Estimated by a model fitted to DFT

| crystal | symmetry | case | method | remark | result |
|---|---|---|---|---|---|
| GaAs | - | defect pair of W replacing Ga and a Ga interstitial | estimated DFT-HSE06 | shallow levels aren't counted | ε(1+/0) − Ev 0.85 eV |
| YF3 | Pnma | La migration by the interstitial mechanism, orthorhombic, charge +3 | ML-predicted DFT-r2SCAN | - | migration barrier 1.98 eV |
| monoclinic ZrO2 | P21/c | Y on Zr's site next to interstitial Be | ML-predicted DFT-HSE06 | shallow levels aren't counted | ε(1+/1-) − Ev 4.48 eV |
| rocksalt TaC | Fm-3m | diffusion of Ta-site Mg via Ta vacancies | ML-DFT-r2SCAN | - | migration barrier 4.75 eV |
| diamond cubic Si | Fd-3m | S on Si's site next to interstitial Mn | ML-estimated DFT-HSE06 | - | binding energy of the complex (neutral defects, energy released on pairing) 1.5 eV |
| ZnO | - | defect pair of Br replacing O and Cu replacing Zn | ML-estimated DFT-HSE06 | - | binding energy of the complex (Fermi level at the valence band maximum, energy released on pairing) 0.17 eV |
| GaP | - | defect pair of a K interstitial defect and a N interstitial defect | ML-DFT-HSE06 | shallow levels aren't counted | ε(1+/0) − Ev 0.55 eV |
| ZnSe | - | defect pair of Ba replacing Zn and the Se vacancy | ML-estimated DFT-HSE06 | shallow levels aren't counted | ε(0/2-) − Ev 2.4 eV |
| cuprite (Cu2O) | - | defect pair of F replacing O and P replacing O | surrogate DFT-HSE06 | shallow levels aren't counted | ε(1-/2-) − Ev 1.36 eV |
| MgO | - | defect pair of N replacing O and a Mn interstitial defect | estimated DFT-HSE06 | shallow levels aren't counted | Ec − ε(1+/0) 2.61 eV |
| CdTe | - | defect pair of Fe replacing Cd and Re replacing Cd | surrogate DFT-HSE06 | - | binding energy of the complex (Fermi level in the middle of the gap, energy released on pairing) 0.16 eV |
| GaN | - | defect pair of Nb replacing Ga and Sn replacing Ga | ML-predicted DFT-HSE06 | - | binding energy of the complex (Nb_Ga^{0} + Sn_Ga^{1+} ⇌ (Nb_Ga-Sn_Ga)^{1+}, energy released on pairing) 0.11 eV |